Values estimated by a neural network (not simulated directly).

Calculations on Si and Nb on each other's sites in NbSiO4 (I41/amd) (charge: 0) with ML-r2SCAN meta-GGA yield a formation energy of a pair of neighbouring anti-site defects of 4.57 eV.

Calculations on the Ge–Zn antisite pair in Mn<sub>6</sub>Zn<sub>14</sub>Ge<sub>11</sub> (P-3m1) (charge: 0) with ML-r2SCAN meta-GGA yield a formation energy of a pair of neighbouring anti-site defects of 0.38 eV.

Calculations on the Sb–Sn antisite pair in BaRh<sub>6</sub>Sn<sub>3</sub>Sb (P-6m2) (charge: 0) with ML-r2SCAN meta-GGA yield a formation energy of a pair of neighbouring anti-site defects of 0.12 eV.

Calculations on the Nb–Pa antisite pair in Li<sub>2</sub>PaNbO<sub>6</sub> (R3) (charge: 0) with ML-r2SCAN meta-GGA yield a formation energy of a pair of neighbouring anti-site defects of 0.35 eV.

Calculations on the Au–Ni antisite pair in Ba<sub>2</sub>NiAuP<sub>2</sub> (P-6m2) (charge: 0) with ML-r2SCAN meta-GGA yield a formation energy of a pair of neighbouring anti-site defects of 0.00 eV.

With ML-r2SCAN meta-GGA, we obtain for the Pm–Gd antisite pair in PmGd<sub>2</sub>Pd (Cmcm) (charge: 0) a formation energy of a pair of neighbouring anti-site defects of 0.18 eV.

With ML-r2SCAN meta-GGA, we obtain for the Ru–Zr antisite pair in Cu<sub>2</sub>ZrRuO<sub>6</sub> (P4mm) (charge: 0) a formation energy of a pair of neighbouring anti-site defects of 0.70 eV.

Calculations on the Mn–Ir antisite pair in ilmenite MnIrO<sub>3</sub> (charge: 0) with ML-r2SCAN+U yield a formation energy of a pair of neighbouring anti-site defects of 0.93 eV.

With ML-r2SCAN meta-GGA, we obtain for the Ni–La antisite pair in low-temperature orthorhombic La<sub>2</sub>NiO<sub>4</sub> (charge: 0) a formation energy of a pair of neighbouring anti-site defects of 4.12 eV.

Calculations on the C–Bi antisite pair in La<sub>14</sub>Bi<sub>3</sub>C<sub>4</sub>N<sub>3</sub> (P3m1) (charge: 0) with ML-r2SCAN meta-GGA yield a formation energy of a pair of neighbouring anti-site defects of 2.17 eV.

Calculations on the In–Ir antisite pair in In<sub>6</sub>IrO<sub>12</sub> (R-3) (charge: 0) with ML-r2SCAN meta-GGA yield a formation energy of a pair of neighbouring anti-site defects of 1.92 eV.

Calculations on the Zn–Ni antisite pair in Ni<sub>3</sub>Zn<sub>5</sub> (I4/mmm) (charge: 0) with ML-r2SCAN meta-GGA yield a formation energy of a pair of neighbouring anti-site defects of 0.29 eV.

Calculations on the Co–Ge antisite pair in Ca<sub>4</sub>Co<sub>2</sub>Ge<sub>2</sub>O<sub>11</sub> (C2) (charge: 0) with ML-r2SCAN meta-GGA yield a formation energy of a pair of neighbouring anti-site defects of 0.54 eV.

With ML-r2SCAN+rVV10, we obtain for Li and O on each other's sites in C10H10LiNO3 (C2) (charge: 0) a formation energy of a pair of neighbouring anti-site defects of 2.76 eV.

With ML-r2SCAN meta-GGA, we obtain for the P–Os antisite pair in InPOs<sub>6</sub> (Pnma) (charge: 0) a formation energy of a pair of neighbouring anti-site defects of 1.63 eV.

Calculations on Ti and Zn on each other's sites in NbTiZn (Cmcm) (charge: 0) with ML-r2SCAN meta-GGA yield a formation energy of a pair of neighbouring anti-site defects of 0.71 eV.

With ML-r2SCAN meta-GGA, we obtain for the S–Se antisite pair in Mg<sub>2</sub>SeS (I-42d) (charge: 0) a formation energy of a pair of neighbouring anti-site defects of 0.09 eV.

With ML-r2SCAN+rVV10, we obtain for the Ge–Zn antisite pair in ZnWGeO<sub>6</sub> (P2<sub>1</sub>2<sub>1</sub>2) (charge: 0) a formation energy of a pair of neighbouring anti-site defects of 1.01 eV.

With ML-r2SCAN+rVV10, we obtain for the Ga–As antisite pair in Ca<sub>4</sub>Ga<sub>5</sub>As (Amm2) (charge: 0) a formation energy of a pair of neighbouring anti-site defects of 0.74 eV.

With ML-r2SCAN+U, we obtain for Co and Ru on each other's sites in Ba2RuCo2O8 (P-1) (charge: 0) a formation energy of a pair of neighbouring anti-site defects of 0.59 eV.

Calculations on the B–La antisite pair in LaBS<sub>3</sub> (P6<sub>3</sub>cm) (charge: 0) with ML-r2SCAN meta-GGA yield a formation energy of a pair of neighbouring anti-site defects of 4.63 eV.

With ML-r2SCAN meta-GGA, we obtain for the Zn–Zr antisite pair in Zr<sub>2</sub>Zn (P6<sub>3</sub>/mmc) (charge: 0) a formation energy of a pair of neighbouring anti-site defects of 1.30 eV.

With ML-r2SCAN meta-GGA, we obtain for the Sc–Li antisite pair in Li<sub>5</sub>ScO<sub>4</sub> (P2/m) (charge: 0) a formation energy of a pair of neighbouring anti-site defects of 1.67 eV.

Calculations on the Pd–Nb antisite pair in Nb<sub>3</sub>Pd (Cm) (charge: 0) with ML-r2SCAN meta-GGA yield a formation energy of a pair of neighbouring anti-site defects of 0.48 eV.